These calculated values have been blurred a little, so none is exact.

The approximate DFT-HSE06 transition level below conduction band (-4/-6) for a tantalum substitutional on hafnium adjacent to a silicon substitutional on hafnium in o-HfO2 (Pca21) (remark: some electrons of Si_Hf–Ta_Hf(-4) may be the host's own; some electrons of Si_Hf–Ta_Hf(-6) may be the host's own; Si_Hf–Ta_Hf(-6) may not be converged; the host may rearrange around Si_Hf–Ta_Hf(-6); the host may rearrange around Si_Hf–Ta_Hf(-4)) is about 0.5 eV.
Density functional theory with approximate DFT-HSE06 puts the transition level below conduction band (+3/+2) for a nitrogen substitutional on oxygen adjacent to a nitrogen substitutional on oxygen in InGaZnO4 (P2/m, an ordered alloy) (remark: N_O–N_O(+3) may not be converged) at 1.18 eV.
The table lists the approximate DFT-HSE06 transition level below conduction band (-1/-3) for a scandium substitutional on zirconium adjacent to a germanium substitutional on zirconium in baddeleyite (ZrO2) as 1.64 eV.
In the case of Si on Hf's site next to interstitial O in monoclinic HfO2 (P21/c), the transition level below conduction band (0/-2) from approximate DFT-HSE06 is about 3.00 eV.
The approximate DFT-HSE06 value of the transition level below conduction band (+1/0) for Hf on Al's site next to Mg on Al's site in wurtzite AlN (P63mc) is 5.28 eV.
The approximate DFT-HSE06 data give the transition level below conduction band (+1/0) for an oxygen substitutional on nitrogen adjacent to a magnesium substitutional on silicon in β-Si3N4 as about 6.5 eV.
Based on approximate DFT-HSE06, the transition level below conduction band (+2/+1) for arsenic on the gallium site in zinc-blende GaAs (F-43m) is estimated at 1.2 eV.
The approximate DFT-HSE06 data give the transition level below conduction band (+5/+4) for Mg on Zn's site next to N on O's site in InGaZnO4 (P2/m, an ordered alloy) (remark: Mg_Zn–N_O(+5) has rearranged away from the named sites; Mg_Zn–N_O(+5) may not be converged; Mg_Zn–N_O(+4) has rearranged away from the named sites; Mg_Zn–N_O(+4) may not be converged) as 2.34 eV.
Approximate DFT-HSE06 | a zinc–sulfur divacancy in zinc-blende ZnS (F-43m) (remark: the host may rearrange around v_S–v_Zn(+2)) | transition level below conduction band (+2/0) | about 3.27 eV
Modelling a vacancy on the selenium sublattice adjacent to an aluminum substitutional on zinc in zinc-blende ZnSe (remark: the host may rearrange around Al_Zn–v_Se(-1)) with approximate DFT-HSE06, one finds that the transition level below conduction band (+1/-1) is about 0.78 eV.
For the transition level below conduction band (+2/+1) of an oxygen interstitial adjacent to a silicon substitutional on aluminum in α-Al2O3 (R-3c), approximate DFT-HSE06 yields 6.90 eV.
For Be on C's site next to Sn on C's site in C (Fd-3m), the transition level below conduction band (0/-1) expected from approximate DFT-HSE06 is about 0.37 eV.
Method: approximate DFT-HSE06; property: transition level below conduction band (+1/-1); structure: a substitutional germanium impurity adjacent to a substitutional arsenic impurity in C (Fd-3m) (remark: As_C–Ge_C(-1) has rearranged away from the named sites; the host may rearrange around As_C–Ge_C(-1)); value: 1.24 eV.
System: a vacancy on the magnesium sublattice adjacent to an aluminum substitutional on magnesium in MgO (Fm-3m); functional: approximate DFT-HSE06; transition level below conduction band (+2/+1): about 6.7 eV.
The transition level below conduction band (-1/-2) obtained with approximate DFT-HSE06 for interstitial hydrogen adjacent to a single vacancy in Ge-I is about 0.8 eV.
